Task: estimate the ML-r2SCAN+rVV10 with HSE06 band edges result for monolayer PdSe2 on TaN(110) (remark: this method failed a lab check).
Answer: E$_{c}$ − E$_{F}$ at the interface 1.2 eV

Q: What does ML-r2SCAN with HSE06 band edges give for an O-on-Y antisite in tetragonal CuYO$_{2}$ (I-42d) (remark: further charges may be stable)?
A: The trap level E$_{t}$ − E$_{v}$ (0/−1) is 0.8 eV.